Surrogate-model predictions

{"compound": "bulk 2H-MoS2", "system": "Ge on Mo's site next to Zn on Mo's site", "method": "ML-predicted HSE06", "remark": "shallow levels aren't counted", "ε(-1/-2) − E_V [eV]": 0.49}
{"compound": "monoclinic ZrO2", "system": "substitutional Ba on the Zr sublattice paired with La replacing a Zr atom", "method": "ML-estimated HSE06", "remark": "shallow levels aren't counted", "-1/-3 ionization level above the VBM [eV]": 1.87}
{"compound": "α-Al2O3", "space_group": "R-3c", "system": "Zr_Al-Cu_i complex", "method": "ML-HSE06", "remark": "shallow levels aren't counted", "thermodynamic +4/+3 level above the valence band [eV]": 0.38}
{"compound": "4H-SiC", "system": "chromium atom at an interstitial site beside a Te_Si substitution", "method": "ML-HSE06", "remark": "shallow levels aren't counted", "position of the 0/-1 level above the VBM [eV]": 2.99}
{"compound": "monoclinic HfO2", "system": "Be on Hf's site next to Y on Hf's site", "method": "estimated HSE06", "remark": "shallow levels aren't counted", "thermodynamic charge transition level (+1/0) from the valence band [eV]": 0.62}
{"compound": "zinc-blende AlAs", "system": "complex of substitutional F on the As site and the W-on-Al substitution at nearest-neighbour separation", "method": "surrogate HSE06", "remark": "shallow levels aren't counted", "thermodynamic charge transition level (0/-1) from the valence band [eV]": 1.7}
{"compound": "wurtzite GaN", "space_group": "P63mc", "system": "Be_i-H_i pair", "method": "ML-estimated HSE06", "remark": "shallow levels aren't counted", "+3/+1 ionization level above the VBM [eV]": 1.44}
{"compound": "HfZrO4", "space_group": "Pc", "system": "C on the Zr sublattice and the W-on-Hf substitution on neighbouring sites, an ordered alloy", "method": "surrogate HSE06", "remark": "shallow levels aren't counted", "ε(+5/+4) above the valence band maximum [eV]": 0.19}
{"compound": "zinc-blende ZnTe", "system": "Nb replacing a Zn atom next to P in place of one Zn atom", "method": "ML-HSE06", "remark": "shallow levels aren't counted", "transition level above valence band (0/-1) [eV]": 1.58}
{"compound": "rutile GeO2", "system": "nearest-neighbor pair of Ca substituting for Ge and C at an O site", "method": "estimated HSE06", "remark": "shallow levels aren't counted", "0/-1 thermodynamic level (from VBM) [eV]": 3.06}
{"compound": "diamond", "system": "1NN complex of Sn substituting for C with one Co atom in an interstitial position", "method": "surrogate HSE06", "remark": "shallow levels aren't counted", "0/-1 thermodynamic level (from VBM) [eV]": 4.11}
{"compound": "SiGe, ordered as zinc blende (the real alloy is random)", "system": "Ba on Si's site next to a vacancy of Si", "method": "estimated HSE06", "remark": "shallow levels aren't counted", "(+1/0) level measured from the valence band maximum [eV]": 0.03}